Estimated by a model fitted to DFT

Task: estimate the surrogate r2SCAN+rVV10 result for a film of Ge(110) on FeAs2(010).
Answer: work of separation W_sep 1.4 J m⁻²

Task: estimate the surrogate r2SCAN+rVV10 result for P6/mmm NdGa2(10-11) on R-3 CaSnO3(01-12) (remark: this method failed a lab check: work of separation).
Answer: work of separation W_sep 1.8 J m⁻²

Q: What does surrogate r2SCAN+rVV10 give for a film of Hf5Si3(10-11) on Ag(110)?
A: The work of separation W_sep is 2.7 J m⁻².

Task: estimate the surrogate r2SCAN+rVV10 result for C2/c Pd5B2(201) on I4/mcm BaTe2(100) (remark: this method failed a lab check: work of separation).
Answer: work of separation W_sep 1.4 J m⁻²

Task: estimate the surrogate r2SCAN+rVV10 result for a film of β-W(100) on ScGe(001).
Answer: work of separation W_sep 3.9 J m⁻²

Q: What does surrogate r2SCAN+rVV10 give for a film of TiSi(001) on RuB2(001)?
A: The work of separation W_sep is 3.5 J m⁻².

Q: What does surrogate r2SCAN+rVV10 give for a film of TiRe(111) on LaNi2(100)?
A: The work of separation W_sep is 4 J m⁻².

Q: What does surrogate r2SCAN+rVV10 give for a film of Cu(100) on Ta3B2(100)?
A: The work of separation W_sep is 3.8 J m⁻².

Q: What does surrogate r2SCAN+rVV10 give for a film of Hf3Ge2(100) on BeTe(100) (remark: this method failed a lab check: work of separation)?
A: The work of separation W_sep is 1.9 J m⁻².

Task: estimate the surrogate r2SCAN+rVV10 result for a film of Li(111) on NiB(010).
Answer: work of separation W_sep 2.3 J m⁻²

Q: What does surrogate r2SCAN+rVV10 give for a film of YGe(111) on OsSi(110) (remark: this method failed a lab check: work of separation)?
A: The work of separation W_sep is 2.9 J m⁻².

Q: What does surrogate r2SCAN+rVV10 give for a film of ScRh3(110) on WC(10-10)?
A: The work of separation W_sep is 4.7 J m⁻².